* P63/mmc La(0001) on P21/c BaO2H2(001): ML-r2SCAN+rVV10 with HSE06 band edges (remark: this method failed a lab check) n-type SBH 1.36 eV